Q: What does ML-r2SCAN give for monoclinic Ti9Ga4C6 [C2/m]?
A: The E_form is -0.9 eV/atom.

Q: What does ML-r2SCAN+U give for orthorhombic CsNiCrF6 [Imma]?
A: The effective mass of electrons is 3 mₑ.

Q: What does ML-HSE06 give for Li_i in orthorhombic LiSiAsTe [Pca2_1] (remark: further charges may be stable)?
A: The donor level (+1/0) above E_v is 2.0 eV.

Task: estimate the ML-HSE06 result for triclinic BaSc2NiO5 [P-1].
Answer: clamped-ion dielectric permittivity ε(∞) 4.1